Estimated by a model fitted to DFT

ML-estimated r2SCAN+rVV10 predicts that a film of Pb (100) on GeS (100) (remark: this method failed a lab check: work of separation) has a work of separation of 0.46 J/m².
ML-estimated r2SCAN+rVV10 predicts that a film of TiSb2 (110) on MgTe (10-10) (remark: this method failed a lab check: work of separation) has a work of separation of 0.66 J/m².
ML-estimated r2SCAN+rVV10 predicts that Hf(0001) on MoN-ended MoN(11−20) (δ-MoN structure) (remark: this method has passed no lab check, and failed one on pairs that react) has a work of separation of 4.67 J/m².
ML-estimated r2SCAN+rVV10 gives a film of YNi2 (111) on Na3As (10-10) (remark: this method failed a lab check: work of separation) a work of separation of 1.5 J/m².
ML-estimated r2SCAN+rVV10 predicts that a film of BaBr2 (100) on rhombohedral InSe (0001) has a work of separation of 0.19 J/m².
ML-estimated r2SCAN+rVV10 predicts that Pm-3m YbHg(100) on P2/c Lu2WO6(001) (remark: this method failed a lab check: work of separation) has a work of separation of 1.92 J/m².
ML-estimated r2SCAN+rVV10 gives a film of LuPd (100) on AgTaF6 (001) (remark: this method failed a lab check: work of separation) a work of separation of 2.08 J/m².
ML-estimated r2SCAN+rVV10 gives a film of tetragonal YSi2 (001) on CoB (210) a work of separation of 3.11 J/m².